Machine-learning estimates, not calculations

{"compound": "corundum aluminum oxide", "space_group": "R-3c, no. 167", "system": "interstitial N (N_i) diffusion, singly positive", "method": "ML-estimated r2SCAN meta-GGA", "migration barrier [eV]": 2.71}
{"compound": "monoclinic hafnia", "space_group": "P21/c, no. 14", "system": "Mg–Co complex (Mg_Hf–Co_i)", "method": "ML-predicted HSE06 hybrid DFT", "complex binding energy (Mg_Hf^{2-} + Co_i^{2+} ⇌ (Mg_Hf-Co_i)^{0}, energy released on pairing) [eV]": 1.8}
{"compound": "beta-Si3N4", "space_group": "P63/m", "system": "Be on Si's site next to Zn on Si's site", "method": "surrogate HSE06 hybrid DFT", "complex binding energy (Be_Si^{0} + Zn_Si^{0} ⇌ (Be_Si-Zn_Si)^{0}, energy released on pairing) [eV]": 0.93}
{"compound": "β-Ga2O3", "space_group": "C2/m", "system": "C on Ga's site next to Mg on Ga's site", "method": "ML-estimated HSE06 hybrid DFT", "remark": "shallow levels aren't counted", "(0/+) level relative to the valence band maximum [eV]": 0.99}
{"compound": "α-quartz silica", "space_group": "P3221, no. 154", "system": "Be–Sc complex (BeSi–ScSi)", "method": "estimated HSE06 hybrid DFT", "complex binding energy (Be_Si^{2-} + Sc_Si^{-} ⇌ (Be_Si-Sc_Si)^{3-}, energy released on pairing) [eV]": -1.81}
{"compound": "ZnO", "space_group": "P63mc", "system": "In migration by the interstitial mechanism, wurtzite, charge +1", "method": "ML-predicted r2SCAN meta-GGA", "migration barrier [eV]": 0.87}
{"compound": "zinc-blende GaAs", "space_group": "F-43m", "system": "As on Ga's site next to In on Ga's site", "method": "ML-predicted HSE06 hybrid DFT", "remark": "shallow levels aren't counted", "(0/+) level relative to the valence band maximum [eV]": 0.81}
{"compound": "monoclinic zirconium dioxide", "system": "oxygen divacancy (VO–VO)", "method": "ML-HSE06 hybrid DFT", "complex binding energy (neutral defects, energy released on pairing) [eV]": 0.12}
{"compound": "4H-silicon carbide", "space_group": "P63mc, no. 186", "system": "V_C-mediated Mg_C diffusion, net charge -4", "method": "ML-HSE06 hybrid DFT", "migration barrier [eV]": 4.22}
{"compound": "diamond-cubic silicon", "space_group": "Fd-3m, no. 227", "system": "interstitial I (I_i) diffusion, singly positive", "method": "estimated r2SCAN meta-GGA", "migration barrier [eV]": 1.77}
{"compound": "orthorhombic disilicon dinitride oxide", "space_group": "Cmc21, no. 36", "system": "interstitial Fe (Fe_i) diffusion, singly positive", "method": "ML-estimated r2SCAN meta-GGA", "migration barrier [eV]": 0.42}
{"compound": "bixbyite In2O3", "space_group": "Ia-3", "system": "I on O's site next to Mo on In's site", "method": "estimated HSE06 hybrid DFT", "remark": "shallow levels aren't counted", "(2+/3+) level relative to the valence band maximum [eV]": 1.77}
{"compound": "periclase (magnesium oxide)", "system": "Y–vacancy complex (YMg–VO)", "method": "ML-HSE06 hybrid DFT", "remark": "shallow levels aren't counted", "(0/+) level relative to the valence band maximum [eV]": 5.73}
{"compound": "zinc-blende ZnSe", "system": "Lu–Ti complex (LuZn–TiZn)", "method": "ML-predicted HSE06 hybrid DFT", "complex binding energy (Lu_Zn^{+} + Ti_Zn^{2+} ⇌ (Lu_Zn-Ti_Zn)^{3+}, energy released on pairing) [eV]": -0.62}
{"compound": "rutile germania", "system": "N–Zn complex (NO–ZnGe)", "method": "ML-predicted HSE06 hybrid DFT", "remark": "shallow levels aren't counted", "(2-/-) level relative to the valence band maximum [eV]": 1.63}
{"compound": "C", "space_group": "Fd-3m", "system": "Ga migration by the interstitial mechanism, diamond-cubic, charge +3", "method": "surrogate HSE06 hybrid DFT", "migration barrier [eV]": 2.33}
{"compound": "α-gallium nitride", "system": "As–Ga complex (AsN–GaN)", "method": "ML-HSE06 hybrid DFT", "remark": "shallow levels aren't counted", "donor ionization energy (0/+) [eV]": 1.33}
{"compound": "zircon-type hafnium silicate", "system": "B–Mg complex (BHf–MgSi)", "method": "surrogate HSE06 hybrid DFT", "remark": "shallow levels aren't counted", "(+/2+) level's depth below the conduction band minimum [eV]": 6.93}
{"compound": "monoclinic ordered Hf0.5Zr0.5O2", "space_group": "Pc, no. 7", "system": "Cd–Na complex (Cd_Zr–Na_i), atomically ordered alloy", "method": "surrogate HSE06 hybrid DFT", "complex binding energy (Cd_Zr^{2-} + Na_i^{+} ⇌ (Cd_Zr-Na_i)^{-}, energy released on pairing) [eV]": 0.79}